# Surrogate-model predictions for materials that may not exist

melt-quenched amorphous Te₀.₆₂Se₀.₂₃Sb₀.₁₅ / ML-HSE (remark: a learned potential made the glass) / estimated band gap Eg excluding band-tail states 1.19 eV